compound  space group  method  remark  result
SrGeSb2  R-3  ML-r2SCAN+rVV10  -  formation energy per atom -0.48 eV atom⁻¹
InAs₁₋ₓPₓ (x = 0.5625)/Al₀.₉₃₇₅In₀.₀₆₂₅As₀.₃₁₂₅N₀.₆₈₇₅ heterostructure (substrate: In₀.₆₂₅Al₀.₃₇₅As(001))  -  ML-HSE06 + SOC  this method failed a lab check  band offset VBM(InAs₀.₄₃₇₅P₀.₅₆₂₅) − VBM(Al₀.₉₃₇₅In₀.₀₆₂₅As₀.₃₁₂₅N₀.₆₈₇₅) 0.63 eV
zirconium tantalum oxide ZrTa₂O₇  C2/c, no. 15  ML-r2SCAN+rVV10  -  electron effective mass m* 1.20 m0
CrSbS₃  Pnma, no. 62  ML-r2SCAN+rVV10  -  bulk modulus K 47.4 GPa